Rough figures, taken from calculations and perturbed at random

* beta-gallium(III) oxide in C2/m, monoclinic, C atom occupying an O lattice site complexed with an In atom occupying a Ga lattice site: approximate HSE06 association energy (positive = bound) for (C_O-In_Ga)[-2] formed from C_O[-2] + In_Ga[0] 0.15 eV
* HZO in Pc, monoclinic, Y atom occupying a Zr lattice site complexed with a H interstitial, atomically ordered alloy: approximate HSE06 association energy (positive = bound) for (Y_Zr-H_i)[0] formed from Y_Zr[-1] + H_i[+1] 0.14 eV
* wurtzite beryllium oxide, vanadium diffusing interstitially, q=+2, unpaired electrons: 3: approximate r2SCAN migration energy in the (0 0 1) plane 1.62 eV
* zinc-blende ZnTe, Al atom occupying a Zn lattice site complexed with a Cl atom occupying a Te lattice site: approximate HSE06 (remark: Al_Zn–Cl_Te can rearrange into a lower defect) association energy (positive = bound) for (Al_Zn-Cl_Te)[+2] formed from Al_Zn[+1] + Cl_Te[+1] -0.08 eV
* w-aluminum nitride, Si atom occupying an Al lattice site complexed with a Ti atom occupying an Al lattice site: approximate HSE06 association energy (positive = bound) for (Si_Al-Ti_Al)[+2] formed from Si_Al[+1] + Ti_Al[+1] -0.58 eV
* cuprite copper(I) oxide, F diffusing interstitially, q=-1: approximate r2SCAN (remark: The lowest form's or the saddle's largest moves, in the smaller cell and then in HSE06, add up to over 0.8 Å, so HSE06's value is less sure) migration barrier for 3D percolation 0.02 eV
* zinc-blende ZnS, Ru diffusing interstitially, q=0, unpaired electrons: 2: approximate r2SCAN migration barrier for 3D percolation 0.44 eV
* monoclinic ZrO2 in P21/c, Cl on O's site next to N on O's site: approximate HSE06 (remark: Cl_O–N_O(+6) may not be converged) association energy (positive = bound) for (Cl_O-N_O)[+6] formed from Cl_O[+1] + N_O[+5] 0.28 eV
* IGZO in P2/m, monoclinic, Li atom occupying a Zn lattice site complexed with a Sn atom occupying an In lattice site, atomically ordered alloy: approximate HSE06 transition level ε(+2/+1) measured from the VBM 0.5 eV
* cubic yttria, Hf atom occupying an Y lattice site complexed with a N atom occupying an O lattice site: approximate HSE06 (remark: Hf_Y–N_O(+5) may not be converged) transition level ε(+5/+3) measured from the VBM 0.9 eV
* 4H-SiC in P63mc, interstitial N next to interstitial O: approximate HSE06 (remark: N_i–O_i can rearrange into a lower defect; the host may rearrange around N_i–O_i(+1)) transition level ε(+2/+1) measured from the VBM 0.79 eV
* monoclinic hafnia in P21/c, monoclinic, Ba atom occupying a Hf lattice site complexed with a Zr atom occupying a Hf lattice site: approximate HSE06 (remark: the host may rearrange around Ba_Hf–Zr_Hf(+1); a lower state of Ba_Hf–Zr_Hf(+1) may be missing; the host may rearrange around Ba_Hf–Zr_Hf(0)) transition level ε(+1/0) measured from the VBM 0.64 eV
* silicon-I, substitutional As impurity complexed with a Si self-interstitial: approximate HSE06 (remark: As_Si–Si_i(-1) has rearranged away from the named sites) association energy (positive = bound) for (As_Si-Si_i)[-1] formed from As_Si[+1] + Si_i[-1] + e⁻ 1.55 eV
* wurtzite gallium nitride in P63mc, hexagonal, As atom occupying a N lattice site complexed with a Mn atom occupying a Ga lattice site: approximate HSE06 transition level ε(+1/0) measured from the VBM 1.21 eV
* SiO2 in P3221, S migration by the vacancy mechanism, α-quartz, on O's site, paired with a vacancy of O, charge 0: approximate r2SCAN (remark: At the highest saddle the closed shell isn't the lowest electronic state) barrier to migration in the [0 0 1] direction 4.97 eV
* sphalerite-type cadmium telluride, Cl atom occupying a Te lattice site complexed with an In atom occupying a Cd lattice site: approximate HSE06 association energy (positive = bound) for Fermi level at the valence band maximum -0.53 eV
* hafnium silicate in I41/amd, tetragonal, P atom occupying a Si lattice site complexed with a Hf vacancy defect: approximate HSE06 (remark: P_Si–v_Hf(-5) may not be converged; P_Si–v_Hf can rearrange into a lower defect) transition level ε(-3/-5) measured from the VBM 6.28 eV
* h-BN in P63/mmc, B on N's site next to interstitial H: approximate HSE06 association energy (positive = bound) for (B_N-H_i)[-1] formed from B_N[0] + H_i[-1] 2.94 eV
* alpha-Al2O3 in R-3c, Cl on O's site next to N on O's site: approximate HSE06 (remark: the host may rearrange around Cl_O(-1)) association energy (positive = bound) for Fermi level at the conduction band minimum -0.1 eV
* bixbyite indium(III) oxide, F atom occupying an O lattice site complexed with a Mo atom occupying an In lattice site: approximate HSE06 association energy (positive = bound) for Fermi level at the host's own trapped hole's level -0.82 eV
* β-silicon nitride in P63/m, hexagonal, B atom occupying a Si lattice site complexed with antisite Si on the N sublattice: approximate HSE06 (remark: B_Si–Si_N(0) can rearrange into a lower defect; B_Si–Si_N(-2) can rearrange into a lower defect; B_Si–Si_N can rearrange into a lower defect) transition level ε(0/-2) measured from the VBM 3.73 eV
* MoS2 in P63/mmc, Pd migration by the interstitial mechanism, bulk 2H, charge 0: approximate r2SCAN migration energy in the (0 0 1) plane 0.2 eV
* ZB gallium arsenide, Mg atom occupying a Ga lattice site complexed with a S atom occupying an As lattice site: approximate HSE06 association energy (positive = bound) for (Mg_Ga-S_As)[0] formed from Mg_Ga[-1] + S_As[+1] 0.83 eV
* diamond (carbon), B-vacancy complex: approximate HSE06 (remark: B_C–v_C(-3) may not be converged) transition level ε(-2/-3) measured from the VBM 5.02 eV